Machine-learning estimates (not first-principles results):

crystal	space group	functional	result
Ca$_2$ZnP$_2$	#36	ML-r²SCAN	electronic part of the relative permittivity at the r²SCAN level 8
Nd$_2$P$_2$O$_7$	#227	ML-PBEsol+U	electronic contribution to the dielectric constant 4.1
Cs2LiAlH6	P-3m1	ML-r²SCAN	electronic part of the relative permittivity at the r²SCAN level 3.0
Ti$_4$V$_3$SbO$_{18}$	#146	ML-HSE06	electronic contribution to the dielectric constant 4.5
C$_6$H$_4$O$_4$Lu$_2$·H$_2$O	#2	ML-r²SCAN	electronic part of the relative permittivity at the r²SCAN level 3.0
CdCu$_2$O$_3$	#59	ML-HSE06	electronic contribution to the dielectric constant 5.1
C8H9F2N3O4	P21	ML-r²SCAN and r²SCAN+rVV10	electronic contribution to the dielectric constant 2.6
Ca$_2$TlRh$_2$F$_{15}$	#135	ML-PBEsol+U	electronic contribution to the dielectric constant 2.8
K$_4$Ba$_3$InBr$_9$Cl$_4$	#4	ML-r²SCAN	electronic part of the relative permittivity at the r²SCAN level 2.8
LiLu$_2$In$_2$Pb$_2$F$_{21}$	#165	ML-r²SCAN	electronic part of the relative permittivity at the r²SCAN level 2.4
BaMgGe$_2$O$_6$	#4	ML-r²SCAN	electronic contribution to the dielectric constant 2.9
BaNaAl$_4$Si$_2$PO$_{14}$	#15	ML-r²SCAN	electronic contribution to the dielectric constant 2.6
CsUTeO$_6$	#74	ML-HSE06	electronic contribution to the dielectric constant 3.8
Ba2Cr2SeO10	I-4	ML-HSE06	electronic contribution to the dielectric constant 3.3
Ga$_8$SiO$_{14}$	#141	ML-HSE06	electronic contribution to the dielectric constant 3.4
AgCrGeS$_3$	#63	ML-r²SCAN	electronic part of the relative permittivity at the r²SCAN level 11